Within ML-HSE06, a Pd-on-Sr substitution (PdSr) in Ba2SrO3 [Immm] (remark: further charges may be stable) is found to have an acceptor ionization energy (0/−) of 2.28 eV.
Within ML-r2SCAN, Pd3CaPt8 [P4_2/m] is found to have a plasma energy ħω_p of 3.80 eV.
Li on Ca's site in CaSi(BO3)2 [R-3] was studied in ML-r2SCAN with HSE06 band edges (remark: further charges may be stable), where its acceptor ionization energy (0/−) equals 1.82 eV.
Within ML-r2SCAN, Cu2Ga2Al [Pmmn] is found to have a modulus of rigidity of 54 GPa.
LaGd3O4Br4 [Amm2] was studied in ML-r2SCAN, where its directionally averaged lattice thermal conductivity κl at 300 K for a monoisotopic composition (Peierls–Boltzmann equation, r2SCAN) equals 3.6 W/m·K.
Cu6YSn [P-6m2] was studied in ML-r2SCAN, where its bulk modulus K equals 117 GPa.
The (1 1 1) surface plane of Na2Ca6LaRh2Pb2 [P4_2/mcm] was studied in ML-r2SCAN, where its work function φ equals 2.67 eV.
Within ML-r2SCAN, Cr12Ga17Sn34Ge12 [I4/m] is found to have a ρ(300 K) of 131 μΩ-cm.